Machine-learning estimates, not calculations

cubic HfB₁₂(100) grown on orthorhombic HfSi₂(010) | ML-estimated r²SCAN+rVV10 | work of separation 4.42 J/m²
Im-3m Fe(110) on Cmcm HfTe5(021) | ML-estimated r²SCAN+rVV10 | work of separation 1.77 J/m²
TiSi₂(111) (Fddd) grown on cubic CoGa(110) | ML-estimated r²SCAN+rVV10 | work of separation 2.89 J/m²
β-Mn-type Mo₃Al₂C(110) grown on orthorhombic Al₂TiO₅(010) | ML-estimated r²SCAN+rVV10 (remark: this method failed a lab check: work of separation) | work of separation 1.69 J/m²
CuPd(110) on top of TaC(001) (rock salt structure) | ML-estimated r²SCAN+rVV10 (remark: this method has passed no lab check, and failed one on pairs that react) | work of separation 2.81 J/m²
cubic TbHg(111) grown on B2 TiRe(100) | ML-estimated r²SCAN+rVV10 | work of separation 3.6 J/m²
Tl(0001) on top of Ni₂B(101) (CuAl2 structure) | ML-estimated r²SCAN+rVV10 (remark: this method has passed no lab check, and failed one on pairs that react) | work of separation 2.11 J/m²
Fm-3m CoSi2(111) on P63/mmc NiSb(0001) | ML-estimated r²SCAN+rVV10 | work of separation 4.08 J/m²